A fitted model's guesses for materials that may not exist.

- In0.25Al0.125Ga0.625N/In0.3125Al0.5Ga0.1875N heterostructure, strained to ZnO (10−10): ML-HSE06 + SOC (remark: this method failed a lab check) hole barrier from the first layer into the second 0.07 eV
- In0.5625Ga0.4375As0.8125P0.1875/AlxGa1−xAs (x = 0.25) heterostructure, strained to GaAs (001): ML-HSE06 + SOC (remark: this method failed a lab check) hole barrier from the first layer into the second 0.24 eV
- Al0.3125Ga0.6875As0.9375P0.0625/ZnxCd1−xSe (x = 0.5) heterostructure, strained to GaAs (001): ML-HSE06 + SOC (remark: this method failed a lab check) hole barrier from the first layer into the second 0.59 eV
- Ge/Si1−xGex (x = 0.4375) heterostructure, strained to Si0.5Ge0.5 (110): ML-HSE06 + SOC (remark: this method failed a lab check) hole barrier from the first layer into the second 0.57 eV
- InAs1−xPx (x = 0.875)/InxGa1−xP (x = 0.625) heterostructure, strained to GaSb (110): ML-HSE06 + SOC (remark: this method failed a lab check) hole barrier from the first layer into the second -0.11 eV
- In0.125Al0.5625Ga0.3125N/AlN heterostructure, strained to Al0.625Ga0.375N (0001): ML-HSE06 + SOC (remark: this method failed a lab check) hole barrier from the first layer into the second 0.48 eV
- Si1−xGex (x = 0.3125)/HgxZn1−xS (x = 0.375) heterostructure, strained to Si0.375Ge0.625 (001): ML-HSE06 + SOC (remark: this method failed a lab check) hole barrier from the first layer into the second 1.03 eV
- In0.3125Al0.6875As0.6875P0.3125/AlAs0.5625Sb0.4375 on GaAs(001): ML-HSE06 + SOC (remark: this method failed a lab check) hole barrier from the first layer into the second -0.61 eV
- InxGa1−xAs (x = 0.8125)/Al0.3125Ga0.6875As0.25Sb0.75 heterostructure, strained to InP (001): ML-HSE06 + SOC (remark: this method failed a lab check) hole barrier from the first layer into the second -0.43 eV
- In0.5Al0.375Ga0.125As/In0.3125Al0.6875P0.5625Sb0.4375 on GaSb(001): ML-HSE06 + SOC (remark: this method failed a lab check) hole barrier from the first layer into the second -0.09 eV
- AlAs1−xPx (x = 0.5)/Si1−xGex (x = 0.21875) heterostructure, strained to GaAs (001): ML-HSE06 + SOC (remark: this method failed a lab check) hole barrier from the first layer into the second -0.76 eV
- ZnS0.25Se0.6875Te0.0625/Al0.9375Ga0.0625As0.3125Sb0.6875 heterostructure, strained to GaAs (001): ML-HSE06 + SOC (remark: this method failed a lab check) hole barrier from the first layer into the second -1.44 eV
- Al0.8125Ga0.1875As0.125P0.875/AlP heterostructure, strained to GaAs (110): ML-HSE06 + SOC (remark: this method failed a lab check) hole barrier from the first layer into the second 0.17 eV
- In0.3125Al0.6875As0.875Sb0.125/InAs on InP(001): ML-HSE06 + SOC (remark: this method failed a lab check) hole barrier from the first layer into the second -0.29 eV
- AlAs1−xSbx (x = 0.625)/InxGa1−xP (x = 0.8125) heterostructure, strained to InP (001): ML-HSE06 + SOC (remark: this method failed a lab check) hole barrier from the first layer into the second 0.53 eV
- AlxGa1−xSb (x = 0.4375)/InxAl1−xSb (x = 0.0625) heterostructure, strained to InAs0.5625P0.4375 (110): ML-HSE06 + SOC (remark: this method failed a lab check) hole barrier from the first layer into the second 0.19 eV
- Ge/In0.8125Al0.1875As0.25P0.75 heterostructure, strained to In0.25Al0.75As (001): ML-HSE06 + SOC (remark: this method failed a lab check) hole barrier from the first layer into the second 0.93 eV
- In0.5625Al0.4375P/CdS0.75Se0.125Te0.125 on InAs(001): ML-HSE06 + SOC (remark: this method failed a lab check) hole barrier from the first layer into the second 0.47 eV
- InxGa1−xAs (x = 0.4375)/GaAs1−xPx (x = 0.625) heterostructure, strained to In0.625Ga0.375P (001): ML-HSE06 + SOC (remark: this method failed a lab check) hole barrier from the first layer into the second 0.22 eV
- InAs/Al0.3125Ga0.6875As0.75Sb0.25 heterostructure, strained to InP (001): ML-HSE06 + SOC (remark: this method failed a lab check) hole barrier from the first layer into the second -0.02 eV
- In0.4375Ga0.5625As0.1875P0.8125/InxGa1−xP (x = 0.625) heterostructure, strained to GaAs (001): ML-HSE06 + SOC (remark: this method failed a lab check) hole barrier from the first layer into the second 0.07 eV
- Al0.3125Ga0.6875As0.625Sb0.375/Al0.3125Ga0.6875As0.375Sb0.625 heterostructure, strained to InP (001): ML-HSE06 + SOC (remark: this method failed a lab check) hole barrier from the first layer into the second -0.18 eV
- AlxGa1−xP (x = 0.5625)/Ge heterostructure, strained to ZnSe (110): ML-HSE06 + SOC (remark: this method failed a lab check) hole barrier from the first layer into the second -1.35 eV
- Zn0.8125Mg0.1875Se0.1875Te0.8125/GaSb heterostructure, strained to GaSb (001): ML-HSE06 + SOC (remark: this method failed a lab check) hole barrier from the first layer into the second -0.95 eV
- ZnO/Al0.125Ga0.875N on GaN(10−10): ML-HSE06 + SOC (remark: this method failed a lab check) hole barrier from the first layer into the second 0.14 eV
- AlAs1−xSbx (x = 0.4375)/Hg0.5Cd0.3125Mg0.1875Se heterostructure, strained to InP (001): ML-HSE06 + SOC (remark: this method failed a lab check) hole barrier from the first layer into the second 0.52 eV
- AlxGa1−xAs (x = 0.125)/AlAs heterostructure, strained to InP (001): ML-HSE06 + SOC (remark: this method failed a lab check) hole barrier from the first layer into the second 0.51 eV
- Cd0.625Mg0.375Te/InSb on In0.875Ga0.125Sb(001): ML-HSE06 + SOC (remark: this method failed a lab check) hole barrier from the first layer into the second -0.96 eV
- GaAs1−xSbx (x = 0.625)/AlAs heterostructure, strained to AlAs (001): ML-HSE06 + SOC (remark: this method failed a lab check) hole barrier from the first layer into the second 1.40 eV
- Si1−xGex (x = 0.96875)/Ge1−xSnx (x = 0.03125) heterostructure, strained to Si0.5Ge0.5 (001): ML-HSE06 + SOC (remark: this method failed a lab check) hole barrier from the first layer into the second -0.11 eV
- AlAs/AlP1−xSbx (x = 0.0625) heterostructure, strained to GaAs0.875P0.125 (001): ML-HSE06 + SOC (remark: this method failed a lab check) hole barrier from the first layer into the second 0.14 eV
- In0.6875Ga0.3125As/Hg0.0625Zn0.375Mg0.5625Se0.8125Te0.1875 on InP(110): ML-HSE06 + SOC (remark: this method failed a lab check) hole barrier from the first layer into the second 1.05 eV